ML estimates for possibly hypothetical materials (not simulated directly):

When RhIr8 (I4/mmm, No. 139) is calculated with ML-r²SCAN, the C66 is 174.6 GPa.
We ran ML-r²SCAN on La4Sc3GaCu2Ag2 (Cm, No. 8) and found that its C66 is 24.1 GPa.
When Fr2LiMgO4 (Cmc2_1, No. 36) is calculated with ML-r2SCAN+U, the C66 is 13.5 GPa.
When Li5Ba9(BO3)7F2 (P1, No. 1) is calculated with ML-r²SCAN, the C66 is 29.3 GPa.